Estimates, from a fitted model

Columns: ML-estimated fundamental band gap [eV]; ML-estimated formation enthalpy [eV/atom]; ML-estimated Debye temperature [K]; ML-estimated volume per atom [Å³]; ML-estimated bulk modulus B [gigapascals]
Cs₀.₀₆Tl₀.₉₄Sb₃As₂S₈ = 1.76, -0.29, 193, 25, 23
NaGd₀.₉₂Nd₀.₀₈S₂ = 3.61, -2.06, 291, 23, 46
CrGeS₃ = 1.39, -0.69, 293, 19.5, 40
antiperovskite Sr₃PN (Pm3̄m) = 1.34, -1.04, 330, 25, 56
TbCuSe2O8 = 3.02, -1.56, 344, 13.6, 64
Cu₃Sb₀.₄Sn₀.₆S₄ = 0.94, -0.37, 288, 19.5, 70
Tb₁.₈₄Nd₀.₁₆S₂O₇ = 5.91, -2.67, 367, 13.5, 80
Sr₁.₉₂La₀.₀₈FeSbO₆ = 2.36, -2.48, 473, 12.6, 160
SmGa₃S₆ = 2.65, -1.31, 293, 22, 56
PbTa₂V₂Se₁₁ = 0.43, -0.67, 168, 24, 37
La₀.₄₄Bi₁.₅₆S₃ = 0.90, -0.76, 217, 25, 49
CdTbCsS₃ = 3.16, -1.68, 198, 28, 30
MgZr2(PO5)2 = 5.79, -3.22, 592, 12.1, 130
CrSi0.92Ge0.08Te3 = 0.38, -0.31, 223, 27, 36
Rb1.97Li0.03S = 2.70, -1.26, 165, 38, 19
Ir₁₅Al₀.₁Si₂₅.₉ = 1.04, -0.57, 354, 14.5, 210
ordered Cs₀.₈Li₁.₂S = 3.84, -1.44, 257, 25, 25
CdNa₂Si₂Se₆ = 2.69, -0.85, 187, 26, 25
Y₀.₈Nb₀.₂O₁.₄F₀.₂ = 2.60, -3.76, 471, 13.3, 150
MoTmO₄Br = 2.79, -2.59, 271, 17.1, 65
SmAgO₂ = 3.45, -2.42, 258, 17.6, 110
Li₂In₂SiSe₃.₆O₂.₄ = 2.95, -1.47, 249, 20, 38
CuNiCd₂S₄ = 1.10, -0.53, 242, 20, 65
Dy₃Al₀.₅Si₀.₃Ge₀.₇S₇ = 2.57, -1.79, 304, 21, 73
KNbCu2S4 = 2.41, -0.94, 237, 23, 26
P2₁2₁2₁ TlCl₃O₅ = 3.82, -0.29, 154, 18.9, 14
DyAgTe₁.₉S₀.₁ = 1.18, -1.03, 184, 29, 47
Te₁.₈P₂O₁.₂ = 1.69, -0.44, 179, 24, 19
BaGdCuSe2.76S0.24 = 1.94, -1.79, 224, 26, 51
Imma KVCaS₂.₄Se₁.₆ = 1.56, -1.38, 212, 26, 25
Rb₀.₁Li₀.₉SnI₃ = 1.94, -0.85, 126, 36, 15
TlNi₂O₂ = 1.42, -0.86, 225, 14.0, 70